Rough figures, taken from calculations and perturbed at random

At the approximate HSE06 level, the vacancy–titanium complex (VO–TiHf) in polar orthorhombic HfO₂ [Pca2₁] shows a binding energy for Ti_Hf′′ + Vac_O× -> (Ti_Hf–Vac_O)′′ (isolated defects minus complex) of 0.28 eV.
At the approximate HSE06 level, the vacancy–silicon complex (VZr–SiZr) in monoclinic ZrO₂ (remark: the host may rearrange around Si_Zr–v_Zr(0); Si_Zr–v_Zr(-4) may not be converged) shows a transition level ε(0/4-) measured from the VBM of 1.85 eV.